Output of a DFT surrogate for known or invented materials:

Al4ZnAs4S (space group R3m, rhombohedral), at 300 K; ML-r2SCAN meta-GGA; lattice thermal conductivity in 100 nm grains 9.5 W/(m K)
HScO2 (space group I4_1/amd, tetragonal), at 300 K; ML-r2SCAN meta-GGA; lattice thermal conductivity in 100 nm grains 9.1 W/(m K)
GaY12LaBa2Si9S41 (space group Cmc2_1, orthorhombic), at 300 K; ML-r2SCAN meta-GGA; lattice thermal conductivity in 100 nm grains 0.82 W/(m K)
W2TiO6 (space group P3m1, trigonal), at 300 K; ML-r2SCAN+U; lattice thermal conductivity in 100 nm grains 7.9 W/(m K)
PNi(SO4)2 (space group P-3), at 300 K; ML-r2SCAN+U; lattice thermal conductivity in 100 nm grains 2.51 W/(m K)
Hg2As3I (space group C2/c, monoclinic), at 300 K; ML-r2SCAN+rVV10; lattice thermal conductivity in 100 nm grains 0.81 W/(m K)
HgSnSe (space group R3m), at 300 K; ML-r2SCAN+rVV10; lattice thermal conductivity in 100 nm grains 0.64 W/(m K)
Sr3CaF8 (space group Pm-3m, cubic), at 300 K; ML-r2SCAN meta-GGA; lattice thermal conductivity in 100 nm grains 3.98 W/(m K)
Al2Ta3SrSe4S2 (space group P-1, triclinic), at 300 K; ML-r2SCAN+rVV10; lattice thermal conductivity in 100 nm grains 2.03 W/(m K)
BeS2O7 (space group P-1, triclinic), at 300 K; ML-r2SCAN meta-GGA; lattice thermal conductivity in 100 nm grains 2.50 W/(m K)
Ga3AsTe3 (space group Cm), at 300 K; ML-r2SCAN+rVV10; lattice thermal conductivity in 100 nm grains 3.46 W/(m K)
Ca2SrP2 (space group P2, monoclinic), at 300 K; ML-r2SCAN+rVV10; lattice thermal conductivity in 100 nm grains 1.83 W/(m K)
LiNd2KO4 (space group Cmcm, orthorhombic), at 300 K; ML-r2SCAN meta-GGA; lattice thermal conductivity in 100 nm grains 2.44 W/(m K)
Fe7La4Ca3S12O4 (space group P-1, triclinic), at 300 K; ML-r2SCAN meta-GGA; lattice thermal conductivity in 100 nm grains 1.17 W/(m K)
Al2TiO5 (space group C2/c), at 300 K; ML-r2SCAN meta-GGA; lattice thermal conductivity in 100 nm grains 6.0 W/(m K)
Mo2MgO4 (space group Cm, monoclinic), at 300 K; ML-r2SCAN meta-GGA; lattice thermal conductivity in 100 nm grains 8.4 W/(m K)
NbBaF7 (space group P2_1/m, monoclinic), at 300 K; ML-r2SCAN meta-GGA; lattice thermal conductivity in 100 nm grains 0.83 W/(m K)
GaSc4RbSe9 (space group Cm, monoclinic), at 300 K; ML-r2SCAN+rVV10; lattice thermal conductivity in 100 nm grains 0.83 W/(m K)
Cu2HgGeTe2S2 (space group C2), at 300 K; ML-r2SCAN meta-GGA; lattice thermal conductivity in 100 nm grains 0.97 W/(m K)
Sb4Te3Se3 (space group R3m, rhombohedral), at 300 K; ML-r2SCAN+rVV10; lattice thermal conductivity in 100 nm grains 0.95 W/(m K)
RuIn3O7 (space group Cmc2_1, orthorhombic), at 300 K; ML-r2SCAN meta-GGA; lattice thermal conductivity in 100 nm grains 2.09 W/(m K)
ClSiF6 (space group P-1, triclinic), at 300 K; ML-r2SCAN+rVV10; lattice thermal conductivity in 100 nm grains 2.22 W/(m K)
melilite-type ZnSr2Ge2O7, at 300 K; ML-r2SCAN meta-GGA; lattice thermal conductivity in 100 nm grains 1.15 W/(m K)
Au3Cu4In8YS16 (space group Pmc2_1, orthorhombic), at 300 K; ML-r2SCAN meta-GGA; lattice thermal conductivity in 100 nm grains 0.75 W/(m K)